Learned estimates of DFT results for real and hypothetical materials.

ML-r2SCAN+U gives the bismuth molybdenum oxide Bi₁₇Mo₃O₃₃ (P1) a bulk modulus K of 46.0 GPa.
ML-r2SCAN meta-GGA predicts that Lu₂I₂Cl (C2/m) has a bulk modulus K of 16.0 GPa.